Machine-learning estimates, not calculations

| Compound | Symmetry | Case | Theory | Remark | Result |
|---|---|---|---|---|---|
| diamond-cubic Ge | Fd-3m | vanadium in an interstitial position neighboring a Zn substitutional | ML-HSE06 hybrid DFT | shallow levels aren't counted | charge-state transition level (+/0) referenced to the VBM 0.08 eV |
| β-Si3N4 | P6_3/m | Ti–Ca defect pair (Ti_Si–Ca_Si) | ML-estimated HSE06 hybrid DFT | shallow levels aren't counted | charge-state transition level (2-/3-) referenced to the VBM 4.91 eV |
| cubic diamond (C) | - | O–Ga defect pair (O_C–Ga_C) | surrogate HSE06 hybrid DFT | shallow levels aren't counted | charge-state transition level (+/0) referenced to the VBM 1.22 eV |
| 4H-SiC | - | Cl–Cl defect pair (Cl_C–Cl_C) | ML-estimated HSE06 hybrid DFT | shallow levels aren't counted | charge-state transition level (2+/+) referenced to the VBM 2.24 eV |
| wurtzite GaN | - | Cl–vacancy defect pair (Cl_i–V_N) | ML-HSE06 hybrid DFT | shallow levels aren't counted | charge-state transition level (2+/+) referenced to the VBM 1.65 eV |
| bixbyite In2O3 | Ia-3 | Te–Ge defect pair (Te_O–Ge_In) | ML-HSE06 hybrid DFT | shallow levels aren't counted | charge-state transition level (5+/3+) referenced to the VBM 0.52 eV |
| monoclinic ZrO2 | P21/c | C on O's site next to Zn on Zr's site | ML-estimated HSE06 hybrid DFT | shallow levels aren't counted | charge-state transition level (+/0) referenced to the VBM 3.48 eV |
| rhombohedral LaAlO3 | R-3c | F–K defect pair (F_i–K_Al) | surrogate HSE06 hybrid DFT | shallow levels aren't counted | charge-state transition level (-/3-) referenced to the VBM 1.88 eV |
| HfO2 | Pca21 | Ta on Hf's site next to interstitial Mn | surrogate HSE06 hybrid DFT | shallow levels aren't counted | charge-state transition level (+/0) referenced to the VBM 4.17 eV |
| B1 N1 | F-43m | Be–F defect pair (Be_i–F_N) | ML-estimated HSE06 hybrid DFT | shallow levels aren't counted | charge-state transition level (-/2-) referenced to the VBM 5.56 eV |
| ordered Hf0.5Zr0.5O2 | Pc | Y–Re defect pair (Y_Hf–Re_Zr), ordered alloy structure | ML-HSE06 hybrid DFT | shallow levels aren't counted | charge-state transition level (2-/3-) referenced to the VBM 5.02 eV |